Predictions of a model fitted to DFT for known or invented materials:

Co2SnSb [Pmmn, no. 59]
functional: ML-r2SCAN+rVV10
modulus of elasticity in shear: 71 GPa